# Values estimated by a neural network for known or invented materials

| Crystal | Space group | System | Theory | Remark | Result |
|---|---|---|---|---|---|
| iridium(001) on V-terminated trivanadium silicide (001) | - | - | ML-r2SCAN+rVV10 | this method failed a lab check | work of separation 5.89 J m-2 |
| glassy 38.9Al₂O₃·34.7TiO₂·26.4GeO₂ | - | - | ML-r2SCAN+rVV10 | a learned potential made the glass | elastic modulus 129 GPa |
| Hf3Rh5 on β-Ga2O3(001) | - | - | ML-r²SCAN | - | interface energy per unit area -0.23 J m-2 |
| cubic TmAu(100)/orthorhombic Ca₃VN₃(010) interface | - | - | ML-r2SCAN+rVV10 with HSE06 band edges | this method failed a lab check; 4f levels left out | φ_Bn 0.51 eV |
| rhombohedral Bi₃InO₆ | #148 | Al atom occupying an In lattice site, at the chemical potential limit most favorable to the defect | ML-r2SCAN with HSE06 band edges | further charges may be stable | formation energy ΔE_f with the Fermi level at the center of the bandgap 0.30 eV |
| orthorhombic Rb₃ReO₅ | #19 | - | ML-r²SCAN | - | bulk modulus B_0 24.3 GPa |
| PrTiO3 | Pnma | - | ML-r2SCAN+U and HSE06 | - | static relative permittivity 19.8 |
| monolayer MoTe2 on TaSe2 | - | - | ML-r2SCAN+rVV10 | - | unrelaxed separation energy per unit area 0.34 J m-2 |
| Ba2ZnS2Cl2 | C2/m | - | ML-HSEsol | - | optical dielectric constant 3.70 |
| a-SiO₂/a-HfO₂ heterostructure with a ternary oxide interlayer of 75 cation% Te and 25 cation% Lu | - | - | ML-r²SCAN | a learned potential made the glass; this method failed a lab check; the HfO2 is largely crystalline | Vth change -0.676 V |
| glassy Si₀.₉₁Al₀.₀₃Ba₀.₀₃B₀.₀₃O₀.₉₅N₀.₆₆ | - | - | ML-r2SCAN+rVV10 | a learned potential made the glass | E_form -2.09 eV per atom |
| Cd4I3Br4Cl | P3m1 | - | ML-HSE06 with spin-orbit coupling where it matters, averaged at 300 K | - | avg. m_h* at the HSE06 level 1.54 m_e |
| Zn₀.₅₆₂₅Mg₀.₄₃₇₅S₀.₇₅Te₀.₂₅/In₀.₅Ga₀.₅As₀.₁₂₅P₀.₈₇₅ heterojunction (substrate: AlAs(001)) | - | - | ML-HSE06 + spin-orbit coupling | this method failed a lab check | conduction band lineup (In₀.₅Ga₀.₅As₀.₁₂₅P₀.₈₇₅ measured from Zn₀.₅₆₂₅Mg₀.₄₃₇₅S₀.₇₅Te₀.₂₅) -0.26 eV |
| glassy Al₀.₅₂Si₀.₄₈O₁.₄₆₈N₀.₁₈₁ | - | - | ML-r²SCAN | a learned potential made the glass | E_form -2.77 eV per atom |
| monoclinic Sc₆AuGa₃ | #11 | - | ML-r²SCAN | - | ħω_p 1.53 eV |
| ZrNi₃/4H-SiC(0001̄) metal-semiconductor junction | - | - | ML-r²SCAN | - | interface energy per unit area 1.32 J m-2 |